{"formula": "Bi5Te7", "sg": "C2/m, monoclinic", "xc": "ML-r²SCAN+rVV10", "interband part of Im ε(ω) at a photon energy of 0.75 eV": 15.7}
{"formula": "Mg14ZnIr3Ru4", "sg": "P3, trigonal", "xc": "ML-r2SCAN meta-GGA", "interband part of Im ε(ω) at a photon energy of 0.75 eV": 45.7}
{"formula": "LaPdAuP2", "sg": "I-4m2", "xc": "ML-r2SCAN meta-GGA", "interband part of Im ε(ω) at a photon energy of 0.75 eV": 23.7}
{"formula": "Mg3Ta4MnZn7B", "sg": "P4/mmm", "xc": "ML-r2SCAN meta-GGA", "interband part of Im ε(ω) at a photon energy of 0.75 eV": 37.3}
{"formula": "Mg2TiPd3", "sg": "Cmmm, orthorhombic", "xc": "ML-r2SCAN meta-GGA", "interband part of Im ε(ω) at a photon energy of 0.75 eV": 46.0}
{"formula": "Ca4Zn5CuPt2", "sg": "Cmmm, orthorhombic", "xc": "ML-r2SCAN meta-GGA", "interband part of Im ε(ω) at a photon energy of 0.75 eV": 50.3}
{"formula": "Zn5InAs", "sg": "P4/mmm, tetragonal", "xc": "ML-r2SCAN meta-GGA", "interband part of Im ε(ω) at a photon energy of 0.75 eV": 72}
{"formula": "La2ZrZn16", "sg": "R3m, rhombohedral", "xc": "ML-r2SCAN meta-GGA", "interband part of Im ε(ω) at a photon energy of 0.75 eV": 54}
{"formula": "Zr4Co7Ge6", "sg": "Im-3m, cubic", "xc": "ML-r2SCAN meta-GGA", "interband part of Im ε(ω) at a photon energy of 0.75 eV": 23.1}
{"formula": "Zr2Pd2In3", "sg": "C2/m, monoclinic", "xc": "ML-r2SCAN meta-GGA", "interband part of Im ε(ω) at a photon energy of 0.75 eV": 42.5}
{"formula": "Ni5Be4Si4", "sg": "P-43m", "xc": "ML-r2SCAN meta-GGA", "interband part of Im ε(ω) at a photon energy of 0.75 eV": 26.5}
{"formula": "YHf4Ga8", "sg": "I4/mmm, tetragonal", "xc": "ML-r2SCAN meta-GGA", "interband part of Im ε(ω) at a photon energy of 0.75 eV": 42.4}
{"formula": "Y14Sc28Ta3W3", "sg": "Cmmm, orthorhombic", "xc": "ML-r2SCAN meta-GGA", "interband part of Im ε(ω) at a photon energy of 0.75 eV": 46.1}
{"formula": "ZrMnZn2", "sg": "Cmcm, orthorhombic", "xc": "ML-r2SCAN meta-GGA", "interband part of Im ε(ω) at a photon energy of 0.75 eV": 38.4}
{"formula": "CaAuZn2Ga", "sg": "Imm2", "xc": "ML-r2SCAN meta-GGA", "interband part of Im ε(ω) at a photon energy of 0.75 eV": 31.6}
{"formula": "Th7Rh3", "sg": "P-1, triclinic", "xc": "ML-r2SCAN meta-GGA", "interband part of Im ε(ω) at a photon energy of 0.75 eV": 97}
{"formula": "La2ScNi4As3", "sg": "P-4m2, tetragonal", "xc": "ML-r2SCAN meta-GGA", "interband part of Im ε(ω) at a photon energy of 0.75 eV": 29.0}
{"formula": "SrRhPtSn2", "sg": "P4/nmm, tetragonal", "xc": "ML-r2SCAN meta-GGA", "interband part of Im ε(ω) at a photon energy of 0.75 eV": 49.2}
{"formula": "Sc2ZrGe3", "sg": "Cmcm, orthorhombic", "xc": "ML-r2SCAN meta-GGA", "interband part of Im ε(ω) at a photon energy of 0.75 eV": 33.8}
{"formula": "La3Zn", "sg": "Immm", "xc": "ML-r2SCAN meta-GGA", "interband part of Im ε(ω) at a photon energy of 0.75 eV": 54}
{"formula": "Zn2NbPd", "sg": "P4/mmm", "xc": "ML-r2SCAN meta-GGA", "interband part of Im ε(ω) at a photon energy of 0.75 eV": 45.9}
{"formula": "HfRuSc5", "sg": "P4/mmm", "xc": "ML-r2SCAN meta-GGA", "interband part of Im ε(ω) at a photon energy of 0.75 eV": 39.7}
{"formula": "KCuNbPtSe2", "sg": "Cmcm, orthorhombic", "xc": "ML-r²SCAN+rVV10", "interband part of Im ε(ω) at a photon energy of 0.75 eV": 4.78}
{"formula": "YPt3Zn2", "sg": "P6_3/mmc, hexagonal", "xc": "ML-r2SCAN meta-GGA", "interband part of Im ε(ω) at a photon energy of 0.75 eV": 55}
{"formula": "ZrMo2Ni9", "sg": "P-1, triclinic", "xc": "ML-r2SCAN meta-GGA", "interband part of Im ε(ω) at a photon energy of 0.75 eV": 63}
{"formula": "Ca3ScAl8", "sg": "R3m, rhombohedral", "xc": "ML-r2SCAN meta-GGA", "interband part of Im ε(ω) at a photon energy of 0.75 eV": 43.4}
{"formula": "Ti4GaAlSi2", "sg": "P-6m2, hexagonal", "xc": "ML-r2SCAN meta-GGA", "interband part of Im ε(ω) at a photon energy of 0.75 eV": 34.9}
{"formula": "TbMgGa3", "sg": "I4mm, tetragonal", "xc": "ML-r2SCAN meta-GGA", "interband part of Im ε(ω) at a photon energy of 0.75 eV": 46.5}
{"formula": "TaV8", "sg": "I4/mmm, tetragonal", "xc": "ML-r2SCAN meta-GGA", "interband part of Im ε(ω) at a photon energy of 0.75 eV": 40.5}
{"formula": "Ca3Ni2V4", "sg": "C2/m, monoclinic", "xc": "ML-r2SCAN meta-GGA", "interband part of Im ε(ω) at a photon energy of 0.75 eV": 38.8}
{"formula": "PdCo4In4", "sg": "I4/mmm", "xc": "ML-r2SCAN meta-GGA", "interband part of Im ε(ω) at a photon energy of 0.75 eV": 36.8}
{"formula": "BaPd2Zn3", "sg": "P6/mmm, hexagonal", "xc": "ML-r2SCAN meta-GGA", "interband part of Im ε(ω) at a photon energy of 0.75 eV": 40.0}